* KNbO3/SrHfO3 heterojunction (substrate: YLuO3(001)): an ML model of a dielectric-dependent hybrid with spin–orbit coupling (remark: this method failed a lab check) VBO (KNbO3 relative to SrHfO3) 0.58 eV
* ErAgP2Se6 [P-31c], Er vacancy: ML-HSE06 (remark: further charges may be stable; 4f levels left out) E(0/−1) - E_VBM 0.55 eV
* Ca3Co4Zn4 [I-43m]: ML-r2SCAN B0 72 GPa
* RuAl on ZnO(0001): ML-r2SCAN interface energy E_int -0.36 J/m2